Estimates for ideal, clean interfaces

| formula | functional | work of separation [J/m²] |
|---|---|---|
| trigonal dititanium oxide (101̄0) on cubic radium (100) | estimated r2SCAN+rVV10 | 1.4 |